Estimated by a model fitted to DFT

Compound	Symmetry	System	Functional	Result
monoclinic HfO2	P21/c	fluorine replacing an oxygen atom next to tellurium in place of one oxygen atom	ML-estimated HSE06	binding energy of the pair in charge state +3 0.03 eV
α-GaN	-	Li substituting for Ga and one Ta atom in place of a host Ga atom side by side	estimated HSE06	binding energy of the neutral pair 5.93 eV